Machine-learning estimates, not calculations

Formula & Theory & Remark & Result \\
\hline
Pm-3m TbZn(110) on Pnma ZrPtGe(001) & ML-r2SCAN+rVV10 & - & interface separation energy 3.12 J/m2 \\
cubic KCl(100)/tetragonal SrHBr(001) stack & ML-r2SCAN+rVV10 & - & interface separation energy 0.3 J/m2 \\
F-43m ZnTe(111)B on P63mc CdS(0001)A & ML-r2SCAN+rVV10 & - & interface separation energy 1.55 J/m2 \\
cubic Pd$_3$Sn(100)/monoclinic Ni$_3$Sn$_4$(20$\bar{1}$) stack & ML-r2SCAN+rVV10 & - & interface separation energy 3.07 J/m2 \\
P4/nmm LaCuOSe(102) on P4/nmm PrOCl(001) & ML-r2SCAN+rVV10 & - & interface separation energy 0.62 J/m2 \\
cubic PtAs$_2$(110)/tetragonal SrS$_2$(112) stack & ML-r2SCAN+rVV10 & - & interface separation energy 1.11 J/m2 \\
tetragonal AlInP$_2$(100) [zincblende (110)]/orthorhombic PbZrO$_3$(001) stack & ML-r2SCAN+rVV10 & - & interface separation energy 1.24 J/m2 \\
orthorhombic TaIrTe$_4$(001)/cubic Bi$_2$Ru$_2$O$_7$(111) stack & ML-r2SCAN+rVV10 & - & interface separation energy 0.75 J/m2 \\
orthorhombic ZrGe$_2$(010)/cubic Cs$_2$PbCl$_6$(100) stack & ML-r2SCAN+rVV10 & this method failed a lab check: work of separation & interface separation energy 0.32 J/m2 \\
hexagonal La(0001)/tetragonal TaP(103) stack & ML-r2SCAN+rVV10 & - & interface separation energy 2.87 J/m2 \\
P63/mmc Zn(10-10) on I4/mmm Ca4Bi2O(001) & ML-r2SCAN+rVV10 & this method failed a lab check: work of separation & interface separation energy 0.88 J/m2 \\
film of Pb(111) on SrO-terminated cubic perovskite-type SrTiO$_3$(001) & ML-r2SCAN+rVV10 & this method failed a lab check: a work of adhesion's change between two substrates & work of interfacial separation per unit area 0.47 J/m2 \\
R-3m KErS2(10-14) on Pm-3m CsPbCl3(110) & ML-r2SCAN+rVV10 & - & interface separation energy 0.36 J/m2 \\
film of K(110) on Si-terminated 312 MAX-type Ti$_3$SiC$_2$(0001) & ML-r2SCAN+rVV10 & this method has passed no lab check, and failed one on pairs that react & work of interfacial separation per unit area 1.24 J/m2 \\
Cmcm Zr3AlN(001) on P6/mmm VB2(10-11) & ML-r2SCAN+rVV10 & - & interface separation energy 3.33 J/m2 \\
cubic NdSe(100)/cubic TaN(100) stack & ML-r2SCAN+rVV10 & - & interface separation energy 1.33 J/m2 \\
cubic Mo(100)/orthorhombic CrB(021) stack & ML-r2SCAN+rVV10 & - & interface separation energy 6.46 J/m2 \\
tetragonal CuGaSe$_2$(110)/cubic CaF$_2$(110) stack & ML-r2SCAN+rVV10 & - & interface separation energy 0.66 J/m2 \\
P63/m Nb3S4(10-10) on Pm-3m YMg(110) & ML-r2SCAN+rVV10 & - & interface separation energy 2.25 J/m2 \\
tetragonal BaMoO$_4$(001)/rhombohedral NaHoS$_2$(10$\bar{1}$4) stack & ML-r2SCAN+rVV10 & - & interface separation energy 0.78 J/m2 \\
hexagonal Ti$_5$Si$_3$(10$\bar{1}$0)/orthorhombic Ta$_3$N$_5$(001) stack & ML-r2SCAN+rVV10 & this method failed a lab check: work of separation & interface separation energy 3.75 J/m2 \\
tetragonal ThOS(001)/tetragonal AgAlS$_2$(101) stack & ML-r2SCAN+rVV10 & - & interface separation energy 0.6 J/m2 \\
rhombohedral Ba$_2$PCl(0001)/cubic SiC$_2$N$_4$(111) stack & ML-r2SCAN+rVV10 & - & interface separation energy 0.79 J/m2 \\
monoclinic HfTe$_3$(001)/cubic ZrIr$_3$(100) stack & ML-r2SCAN+rVV10 & - & interface separation energy 2.37 J/m2 \\